Estimates from a network trained on simulations for known or invented materials (not calculations)

crystal & symmetry & case & functional & remark & result \\
\hline
triclinic magnesium pyrovanadate & - & substitutional Ge on the vanadium site (Ge$_\text{V}$), in the growth that favours it most & ML-r²SCAN with HSE06 band edges & further charges may be stable & defect formation energy of the -1 charge state for E$_F$ at the valence band edge 3.59 eV \\
Hf$_3$Se$_2$S$_4$ & No. 156 & - & ML-r²SCAN+rVV10 and r²SCAN & - & maximum polar LO phonon wavenumber 335 cm⁻¹ \\
TlSc$_3$S$_5$ & No. 12 & - & ML-r2SCAN & - & ZPE 37.7 meV atom⁻¹ \\
La$_2$Ni$_4$IrB$_4$ & No. 69 & - & ML-r2SCAN & - & visible light transmission (VLT) through a 10 nm film 27.6 % \\
Zn$_2$Fe$_6$CoNi$_3$ & No. 3 & - & ML-r2SCAN & - & maximum ρλ over the transport axes 12.5 ×10⁻¹⁶ Ω m² \\
K$_2$LiInCl$_6$ & No. 164 & - & ML-r²SCAN+rVV10 & - & electron effective mass along [001] 0.89 m₀ \\
NbTcCo & No. 74 & - & ML-r2SCAN & - & A^U 0.35 \\
Sr$_2$S(CN$_2$) & No. 166 & - & ML-r²SCAN shifted to the HSE06 gap & - & n$_{⊥c}$ (λ = 589 nm) 1.88 \\